1. InAl2Sb3 (Cmc21): ML-r2SCAN+rVV10 electron effective mass 0.229 electron masses
2. TmInO3 (Pnma): ML-r2SCAN meta-GGA electron effective mass 0.36 electron masses
3. ZrSiSnCl6F2 (Immm, No. 71): ML-r2SCAN+rVV10, without spin-orbit coupling, over all directions electron effective mass 2.62 electron masses
4. Mo3PBr7 (P6322): ML-r2SCAN+U+rVV10 electron effective mass 3.1 electron masses
5. ordered K0.2Na0.8F (C2/m, No. 12): ML-r2SCAN meta-GGA electron effective mass 0.56 electron masses
6. K2CeScS4 (P2/m): ML-r2SCAN+rVV10 electron effective mass 0.83 electron masses
7. Ba3Si2As4 (P-1, No. 2): ML-r2SCAN+rVV10 electron effective mass 0.52 electron masses
8. NaAg3Ge5O12 (P2_1, No. 4): ML-r2SCAN meta-GGA electron effective mass 0.39 electron masses
9. HfMg4ZrMnBeS10 (C2, No. 5): ML-r2SCAN meta-GGA electron effective mass 0.85 electron masses
10. AgSnSbO3 (P21/m): ML-r2SCAN+rVV10 electron effective mass 0.67 electron masses
11. SrScF5 (Immm, No. 71): ML-r2SCAN meta-GGA electron effective mass 4.3 electron masses
12. silver tetrachloroaluminate (AgAlCl4) (Pmmn, No. 59): ML-r2SCAN meta-GGA electron effective mass 0.46 electron masses
13. RaZnSbH (P3m1, No. 156): ML-r2SCAN meta-GGA electron effective mass 0.134 electron masses
14. sodium pentafluoroantimonate(III) (Na2SbF5) (P2_12_12_1, No. 19): ML-r2SCAN meta-GGA electron effective mass 2.12 electron masses
15. K13Ag2AsP8 (C2, No. 5): ML-r2SCAN+rVV10 electron effective mass 1.18 electron masses
16. La9Si4Sb3As2O32 (P-1, No. 2): ML-r2SCAN meta-GGA electron effective mass 2.29 electron masses
17. Bi2Si4O11 (C2/m, No. 12): ML-r2SCAN meta-GGA electron effective mass 1.48 electron masses
18. C11H12ClSeO4 (P-1, No. 2): ML-r2SCAN+rVV10 electron effective mass 5.8 electron masses
19. Sr6PbZr(BO3)6 (R-3, No. 148): ML-r2SCAN+rVV10 electron effective mass 4.1 electron masses
20. H27C21SN7O8 (Ima2, No. 46): ML-r2SCAN+rVV10 electron effective mass 12.5 electron masses
21. potassium zinc fluoride (KZnF3) (Imma, No. 74): ML-r2SCAN+U electron effective mass 0.49 electron masses
22. Sr2GaRuO6 (C2/m): ML-r2SCAN meta-GGA electron effective mass 1.55 electron masses
23. CsK2Tl3Se6 (C2/c, No. 15): ML-r2SCAN meta-GGA electron effective mass 0.34 electron masses
24. Fe2AlBiO6 (P2_1/m, No. 11), carriers: electrons: ML-HSE06 with spin-orbit coupling where it matters, over all directions electron effective mass 6.9 electron masses
25. NaCaEuH6 (P3, No. 143): ML-r2SCAN meta-GGA electron effective mass 7.2 electron masses
26. Sn2Sb2Te4Se (P-3m1, No. 164): ML-r2SCAN+rVV10, without spin-orbit coupling, over all directions electron effective mass 0.160 electron masses
27. Ba4PaPu3O12 (R-3m, No. 166): ML-r2SCAN meta-GGA electron effective mass 13.3 electron masses
28. Dy4Ge3S12 (R3c, No. 161): ML-r2SCAN meta-GGA electron effective mass 2.71 electron masses
29. Be2Zn6P2Ru2S9 (P2_1/c, No. 14): ML-r2SCAN+rVV10 electron effective mass 1.95 electron masses
30. WO(As2O7) (Pnma, No. 62): ML-r2SCAN+rVV10 electron effective mass 1.29 electron masses
31. Rb2HgNiF6 (Fm-3m, No. 225): ML-r2SCAN+U electron effective mass 0.52 electron masses
32. Ge10H10N4PtS4 (P-1, No. 2): ML-r2SCAN+rVV10 electron effective mass 0.92 electron masses